{"compound": "NdHg(100) deposited on IrAs₃(110)", "method": "ML-r²SCAN+rVV10", "remark": "this method failed a lab check", "work of separation [J/m²]": 3.17}
{"compound": "MoNiP", "space_group": "Pnma", "system": "(210) surface", "method": "an ML model of the study of adsorption in HSE06+D4 (starting from r²SCAN's structures)", "HSE06-D4 adsorption energy of OH [eV]": -0.87}